Surrogate-model predictions

When Zr_int, q = +4 in ZnTe (F-43m) (zinc-blende) is calculated with surrogate HSE06, the activation energy for migration is 1.75 eV. When vanadium migration by the interstitial mechanism in HfO2 (P21/c) (monoclinic, charge +3) is calculated with surrogate DFT (r2SCAN), the migration barrier is 2.62 eV. When Bi substituting C and migrating via a C vacancy in charge state -2 in 3C-SiC is calculated with estimated HSE06, the long-range migration barrier is 4.73 eV. When diffusing Si interstitials carrying total charge 0 in ZrO2 (monoclinic) is calculated with estimated HSE06, the diffusion barrier is 2.2 eV. We ran surrogate HSE06 on Br_O–V_O pair with charge +3 in Sc2O3 (Ia-3) (bixbyite) and found that its migration enthalpy is 2.05 eV. When mobile interstitial Pt in the +2 charge state in GeO2 (rutile) is calculated with ML-predicted r2SCAN, the migration barrier is 1.21 eV. When P_O + V_O complex with charge +1 in MgO (Fm-3m) (rock-salt) is calculated with surrogate r2SCAN, the migration barrier is 3.11 eV. We ran surrogate r2SCAN on Se(i), q = -2 in BN (F-43m) (zinc-blende) and found that its activation energy for migration is 2.94 eV. We ran ML-r2SCAN on Cl substituting O and migrating via a O vacancy carrying total charge +3 in garnet Y3Al5O12 and found that its rate-limiting migration barrier is 1.93 eV. When Ru migration by the interstitial mechanism in CdTe (F-43m) (zinc-blende, charge +4) is calculated with estimated r2SCAN, the activation energy for migration is 1.19 eV. We ran ML-r2SCAN on palladium migration by the interstitial mechanism in C (Fd-3m) (diamond-cubic, charge +2) and found that its migration barrier is 3.33 eV. When O_As + V_As complex with charge 0 in AlAs (zinc-blende) is calculated with estimated r2SCAN, the migration barrier is 2.62 eV.